Estimates from a network trained on simulations for materials that may not exist

ML-r2SCAN run on ErGa₂ in contact with GaN(0001) finished: interface energy = 0.91 J/m²